Estimates, from a fitted model

Table. ML-estimated band gap [eV].
In0.8Bi1.2O3: 2.85
CuC0.96S0.952N0.952Br0.04: 3.84
K3Ga3Zr7S20: 2.32
Cs1 Nd1 Se3 Zn1: 2.52
La5As2S9Br0.75Cl2.25: 2.79
Ga2 S7 Sr3: 3.06
Cd1 K2 Se8 Si3: 2.79
Eu2Si0.42Ge0.58S4 [P2_1/m]: 2.01
Ge3 In1 Na1 Se8: 2.22
Sn0.74Co0.26O2 [P42/mnm]: 2.42
Li2ZrSi3O9: 7.01
Na2.42Sr0.58CdSb2: 0.73
As1 Se3 Te1 Y1: 1.11
Fe2 Ru1 Si4: 0.47
CuO0.9F0.1: 1.64
P2 Rb2 Se6 W1: 1.40